Estimated by a model fitted to DFT

- LaAlO3 (space group R-3c), Fe migration by the interstitial mechanism, rhombohedral, charge +3: ML-estimated DFT-r2SCAN migration barrier 2.04 eV
- m-zirconium oxide, H_{i}–Ni_{i} center: ML-predicted DFT-HSE06 binding energy of the complex (positive if bound) for Fermi energy at the conduction band edge 0.19 eV